Machine-learning estimates, not calculations

## 2H-WSe₂, C-C pair (C_W–C_Se)
ML-estimated DFT-HSE06 results
binding energy Eb (> 0 is attractive) for C_Se¹⁻ + C_W¹⁻ ⇌ (C_Se-C_W)²⁻: 0.17 eV

## w-AlN, Ta-Ag pair (Ta_Al–Ag_Al)
ML-estimated DFT-HSE06 results
binding energy Eb (> 0 is attractive) for EF at the VBM: -0.06 eV

## C (Fd-3m), O on C's site next to interstitial Co
surrogate DFT-HSE06 results
binding energy Eb (> 0 is attractive) for EF at the VBM: -0.48 eV

## ZrSiO4 (I41/amd), Cu on Si's site next to F on O's site
ML-estimated DFT-HSE06 results
binding energy Eb (> 0 is attractive) for Cu_Si²⁻ + F_O¹⁺ ⇌ (Cu_Si-F_O)¹⁻: 1.86 eV

## hexagonal La₂O₃ (P3̄m1), Co-Be pair (Coᵢ–Be_La)
ML-estimated DFT-HSE06 results
binding energy Eb (> 0 is attractive) for Be_La²⁻ + Coᵢ¹⁻ ⇌ (Be_La-Coᵢ)³⁻: 1.08 eV

## alpha-Al₂O₃, Ni-C pair (Ni_Al–C_O)
ML-DFT-HSE06 results
binding energy Eb (> 0 is attractive) for C_O⁰ + Ni_Al¹⁻ ⇌ (C_O-Ni_Al)¹⁻: 1.12 eV

## HfSiO₄ (I4₁/amd), P-Ag pair (P_Si–Ag_Hf)
ML-DFT-HSE06 results
binding energy Eb (> 0 is attractive) for Ag_Hf⁰ + P_Si¹⁺ ⇌ (Ag_Hf-P_Si)¹⁺: 0.36 eV

## beta-Ga2O3 (C2/m), vacancy of O next to interstitial Ga
ML-predicted DFT-HSE06 results
binding energy Eb (> 0 is attractive) for V_O²⁺ + Gaᵢ³⁺ ⇌ (V_O-Gaᵢ)⁵⁺: -1.46 eV

## monoclinic HfO₂ (P2₁/c), Ni-H pair (Niᵢ–Hᵢ)
estimated DFT-HSE06 results
binding energy Eb (> 0 is attractive) for Hᵢ¹⁻ + Niᵢ²⁻ ⇌ (Hᵢ-Niᵢ)³⁻: 0.05 eV

## zinc-blende InP (F4̄3m), Sn-As pair (Sn_In–As_In)
estimated DFT-HSE06 results
binding energy Eb (> 0 is attractive) for EF at the VBM: -0.55 eV

## InGaZnO₄ (P2/m), La-Ba pair (La_In–Ba_Ga), an ordered alloy
ML-estimated DFT-HSE06 results
binding energy Eb (> 0 is attractive) for neutral defects: 0.15 eV

## Si2N2O (Cmc21), C on O's site next to Cu on Si's site
ML-DFT-HSE06 results
binding energy Eb (> 0 is attractive) for C_O¹⁻ + Cu_Si²⁻ ⇌ (C_O-Cu_Si)³⁻: -0.5 eV